Estimates, from a fitted model

Columns: ML-estimated α_L [×10⁻⁶ K⁻¹]; ML-estimated melting point [kelvins]; ML-estimated bulk modulus [GPa]
Ho4B3C3.2N0.8 | 8.4, 2344, 142
Mg(CN)2 (Pn-3m) | 3.1, 628, 26.7
As4Ge3O12 | 17.3, 842, 25.1
Cs0.99K0.01LaPtO4 | 12.8, 1648, 87
KCdAs (P4/nmm) | 24.4, 1149, 31.3
Sc0.82Ir2In1.18 | 9.4, 1968, 196
RbGaSe2 (I-42d) | 21.4, 1090, 26.0
MnNa2O2 | 22.0, 1342, 66
Rb4SrBr3Cl3 | 36.3, 937, 16.4
Ba2CuN2 (I4/mmm) | 16.5, 1177, 51
BaLi0.9Na0.1F2.8O0.1 (Pm-3m) | 27.7, 1194, 71
CaGeSi2 | 13.6, 1127, 66
Al2W4O11 (P21/c) | 6.0, 1885, 225
CaV0.83W0.17O3 | 12.5, 2004, 166
Y0.6Sc0.4N | 9.0, 2814, 189
Gd2Y4O9 | 8.4, 2530, 140
Sr0.98Ca0.02F2 | 20.0, 1694, 70
InSbF8 (P21/m) | 19.9, 680, 28.6
Er5Si3 | 11.2, 2146, 79
Ti5In3Fe6Rh | 12.1, 1456, 146
Al(FeCl)2 | 19.3, 979, 34.0
Al0.8Ga0.2CuO2 | 7.4, 1789, 189
KCuAg2F5 | 21.0, 879, 48.8
Pb0.79Cd0.21Te | 20.7, 1085, 40.5